Machine-learning estimates, not calculations

Formula; Symmetry; System; Functional; Migration barrier [eV]
calcium fluoride; Fm-3m, no. 225; Pt interstitial migration, fluorite-type, q=+1; ML-predicted r²SCAN; 1.59
cobalt disilicide; Fm-3m, no. 225; Si-vacancy-assisted migration of Si-site C, fluorite-type; surrogate r²SCAN; 1.69
silicon carbide; F-43m, no. 216; C-vacancy-assisted migration of C-site Re, 3C, q=+2; ML-r²SCAN; 5.54
IGZO; P2/m, no. 10; Ti interstitial migration, ordered crystalline, q=+3; surrogate r²SCAN; 1.34
Al2O3; C2/m; Si migration by the vacancy mechanism, θ-phase, on O's site, paired with a vacancy of O, charge -2; ML-predicted HSE06; 4.33
tin dioxide; P42/mnm, no. 136; H interstitial migration, rutile, q=-1; surrogate r²SCAN; 0.68
tungsten diselenide; P63/mmc, no. 194; B interstitial migration, bulk 2H, q=+1; ML-predicted HSE06; 1.18
germanium dioxide; P42/mnm, no. 136; Co interstitial migration, rutile, q=+1; surrogate HSE06; 0.46
tungsten disulfide; P63/mmc, no. 194; Sn interstitial migration, bulk 2H, q=+1; surrogate HSE06; 1.26
titanium dioxide; I41/amd, no. 141; Pd interstitial migration, anatase, q=0; ML-estimated r²SCAN; 0.84
beryllium oxide; P63mc, no. 186; Fe interstitial migration, wurtzite, q=+3; ML-estimated HSE06; 1.53
cadmium telluride; F-43m, no. 216; Ti interstitial migration, zinc-blende, q=0; ML-r²SCAN; 0.9